- CsNpO2(CO3) [No. 194]: ML-r2SCAN meta-GGA bulk modulus 40 GPa
- 1L WSSe (S side down)/Pd(110): ML-r2SCAN+rVV10 with HSE06 band edges (remark: this method failed a lab check) barrier height ΦBn 0.9 eV
- Sr2TiO4 [No. 139], Pd dopant on a Ti site: an ML model of the study of a defect (r2SCAN, against HSE06's band edges) (remark: further charges may be stable) defect formation energy (DFE) with EF at the center of the band gap, under defect-favoring growth conditions 0.4 eV
- CuNbO2 [No. 166], (01-15) face, from the bulk band edges: ML-r2SCAN meta-GGA ionisation energy 4.2 eV
- CdSe(000-1) with a Lu overlayer: ML-r2SCAN meta-GGA interfacial energy per unit area (γ_int) -2.8 J/m2
- β-AlIn0.5Ga0.5O3/β-AlGaO3 heterostructure on a (010) β-Al1.25In0.5Ga0.25O3 substrate: an ML model of a dielectric-dependent hybrid + SOC (remark: this method failed a lab check) conduction band offset ΔEc (positive if lower in β-AlIn0.5Ga0.5O3) 1.0 eV
- MgSiWO6 [P42nm]: ML-r2SCAN meta-GGA electronic dielectric constant 4.6
- orthorhombic SrCaGe(001)/cubic SnTe(110) interface: ML-r2SCAN+rVV10 with HSE06 band edges valence band offset ΔEv (positive if lower in SnTe) -0.1 eV